Machine-learning estimates, not calculations

| Formula | Symmetry | System | Functional | Remark | Result |
|---|---|---|---|---|---|
| HfZrO4 | Pc | Ag on Hf's site next to In on Zr's site, an ordered alloy | ML-estimated HSE06 | shallow levels aren't counted | 0/-1 ionization level above the VBM 0.93 eV |
| α-quartz SiO2 | - | complex of a B_Si substitution and a Zn atom occupying a Si site | ML-HSE06 | shallow levels aren't counted | location of ε(+1/0) above the valence band edge 0.23 eV |
| ZrSiO4 | I41/amd | single Mg atom replacing Si immediately neighbouring Ti substituting for Zr | estimated HSE06 | shallow levels aren't counted | transition level above valence band (-1/-2) 1.56 eV |
| monoclinic ZrO2 | P21/c | C on the Zr sublattice adjacent to S substituting for O | estimated HSE06 | shallow levels aren't counted | transition level for 0/-2 relative to the VBM 4.32 eV |